Surrogate-model predictions (not first-principles results)

## Ga₀.₆₈₇₅Al₀.₃₁₂₅As/AlAs heterojunction, pseudomorphic on GaAs₀.₀₆₂₅P₀.₉₃₇₅(001)
ML-HSE06 + spin-orbit coupling results
remark: this method failed a lab check
hole barrier from the first layer into the second: 0.43 eV